A fitted model's guesses (not first-principles results)

Crystal, Space group, System, Theory, Ionization potential (IP) [eV]
AgPO4, C2/c, (001) surface, ML-r²SCAN, 7.62